formula & symmetry & system & theory & work function [eV] \\
\hline
intermetallic Nb₆MoIn & Pm3̄ & (321) slab & ML-r2SCAN & 3.85 \\